# Machine-learning estimates for possibly hypothetical materials

| Formula | Space group | System | Theory | Remark | ΔE_f(q = 0) with the Fermi energy at the VBM [eV] |
|---|---|---|---|---|---|
| Li2Ge6O13 | C2/m, monoclinic | lithium antisite on the germanium site, in the growth that favours it most | ML-r2SCAN with HSE06 band edges | further charges may be stable | 4.59 |
| AgY2InS5 | Cmc2_1, orthorhombic | yttrium antisite on the silver site, in the growth that favours it most | ML-r2SCAN with HSE06 band edges | further charges may be stable | 2.88 |
| Ca2NdGaTe5 | Cmc21 | Nd on Ga's site, in the growth that favours it most | ML-r2SCAN+rVV10 with HSE06 band edges | further charges may be stable | 1.11 |
| Ag2VO2(AsO4) | P-1 | C on O's site, in the growth that favours it most | ML-r2SCAN with HSE06 band edges | further charges may be stable | 5.73 |
| ordered Sn0.75Ge0.25O2 | Immm, orthorhombic | substitutional aluminum on the tin site, in the growth that favours it most | ML-r2SCAN with HSE06 band edges | further charges may be stable | 1.76 |
| Ca(AsF6)F | P-1, triclinic | substitutional yttrium on the calcium site, in the growth that favours it most | ML-r2SCAN with HSE06 band edges | further charges may be stable | 1.67 |
| CdAl2Te4 | I-4, tetragonal | substitutional silicon on the aluminum site, in the growth that favours it most | ML-r2SCAN+rVV10 with HSE06 band edges | further charges may be stable | 1.29 |
| YAuSn | F-43m, cubic | substitutional oxygen on the tin site, in the growth that favours it most | ML-r2SCAN with HSE06 band edges | further charges may be stable | 4.12 |
| TmPtSb | F-43m, cubic | substitutional boron on the antimony site, in the growth that favours it most | ML-r2SCAN with HSE06 band edges | further charges may be stable | 3.81 |
| CdGeAs2 | I-42d | Li on Cd's site, in the growth that favours it most | ML-r2SCAN+rVV10 with HSE06 band edges | further charges may be stable | 0.67 |
| Ca4Bi2O | I4/mmm | Li on Ca's site, in the growth that favours it most | ML-r2SCAN+rVV10 with HSE06 band edges | further charges may be stable | 0.66 |
| ordered Mg0.5Hg0.25Cd0.25S | I-42m, tetragonal | substitutional lanthanum on the mercury site, in the growth that favours it most | ML-r2SCAN with HSE06 band edges | further charges may be stable | 2.39 |
| Zn2Pt2S6 | C2/m | F on S's site, in the growth that favours it most | ML-r2SCAN+rVV10 with HSE06 band edges | further charges may be stable | 1.35 |
| P2Te2O9 | Cc, monoclinic | substitutional carbon on the oxygen site, in the growth that favours it most | ML-r2SCAN with HSE06 band edges | further charges may be stable | 5.56 |
| Ga4GeO8 | C2/m, monoclinic | substitutional aluminum on the germanium site, in the growth that favours it most | ML-r2SCAN with HSE06 band edges | further charges may be stable | 1.56 |
| ZnAu2F8 | P2_1/c, monoclinic | substitutional samarium on the zinc site, in the growth that favours it most | ML-r2SCAN with HSE06 band edges | further charges may be stable | 2.01 |